Learned estimates of DFT results

Formula  Space group  Method  Vibrational free energy at 600 K [meV atom⁻¹]
CuAg3S2  #214  ML-DFT (r2SCAN)  -223
CsK3Ge4As4  I-4  ML-r2SCAN+rVV10  -204
Rb2AgP  #225  ML-DFT (r2SCAN)  -245
CuBa2K4As4O15  #2  ML-DFT (r2SCAN)  -84
AlNb4Sc3Mg8O24  #146  ML-DFT (r2SCAN)  -20
Y3Sr  #194  ML-DFT (r2SCAN)  -233
Nb2MgS4  #44  ML-DFT (r2SCAN)  -82
ordered Zr0.625Hf0.375N  #166  ML-DFT (r2SCAN)  -61
Mo2WTe6  #156  ML-r2SCAN+rVV10  -173
Nb3O5  #13  ML-r2SCAN+U  -36
KB5C  #99  ML-DFT (r2SCAN)  55
ordered Cd0.2Zn0.8S  #44  ML-DFT (r2SCAN)  -135
BrO  P63/mmc  ML-DFT (r2SCAN)  -140
Mg2GeSiN4  #82  ML-DFT (r2SCAN)  14
LiAsTeO6  #2  ML-DFT (r2SCAN)  -10
VCr2Ag2S6  #12  ML-DFT (r2SCAN)  -127
CoTiAs  #216  ML-DFT (r2SCAN)  -94
CoMnGe2  #4  ML-DFT (r2SCAN)  -145
GaSrSi  #187  ML-DFT (r2SCAN)  -167
V4LiO4F  #221  ML-r2SCAN+U  -40
Cr2GaAgO8  #119  ML-DFT (r2SCAN)  -57
MgBi2Se4  R-3m  ML-r2SCAN+rVV10  -212
Sm2O2Se  #164  ML-DFT (r2SCAN)  -109
W3V2BeO9  #1  ML-r2SCAN+U  -24
Pb2Pd2Sr  #12  ML-DFT (r2SCAN)  -259
NbNaGe2AsO9  #62  ML-DFT (r2SCAN)  -43
AgBeAuF6  R-3  ML-r2SCAN+U  -107
GaAlSi2N2O4  #12  ML-DFT (r2SCAN)  24
Sr2CaB2O6  #166  ML-DFT (r2SCAN)  -29
TiCa4N4  #2  ML-DFT (r2SCAN)  -55
KBiO2  #11  ML-r2SCAN+rVV10  -127
Ta7GaO19  #2  ML-DFT (r2SCAN)  -40